# Approximate values from a learned model for materials that may not exist

compound & functional & work of adhesion W$_{adh}$ for rigid separation [J/m2] \\
\hline
1L-SnSe on a Pt(100) electrode & ML-r2SCAN+rVV10 & 2.66 \\
1L-antimonene on a Sn(100) electrode & ML-r2SCAN+rVV10 & 0.44 \\
monolayer GaS on Ir(111) & ML-r2SCAN+rVV10 & 0.90 \\
1L-GaSe on an Ag(110) electrode & ML-r2SCAN+rVV10 & 0.53 \\